Estimates for ideal, clean interfaces

We ran surrogate r2SCAN+rVV10 on a fcc Au(110)/cubic Li$_{2}$S(110) stack (remark: this method failed a lab check: work of separation) and found that its work of separation is 1.06 J m⁻².
When an orthorhombic IrGe(011)/monoclinic Pd$_{7}$Se$_{2}$(001) stack is calculated with surrogate r2SCAN+rVV10, the work of separation is 2.52 J m⁻².
When CuPd(110) on Y2SiO5(−111) (X2 oxyorthosilicate structure) is calculated with surrogate r2SCAN+rVV10 (remark: this method failed a lab check: a work of adhesion's change between two substrates), the work of separation is 1.12 J m⁻².
We ran surrogate r2SCAN+rVV10 on a hexagonal SrPd$_{5}$(0001)/bcc Li(110) stack and found that its work of separation is 3 J m⁻².